Values estimated by a neural network:

ML-r²SCAN run on tetragonal actinium palladium phosphide AcPd2P2 [I4/mmm, #139] finished: stiffness coefficient c13 = 96 GPa
ML-r²SCAN run on triclinic Pt4Co3MnSm4Cl4O12 [P-1, #2] finished: stiffness coefficient c13 = 77 GPa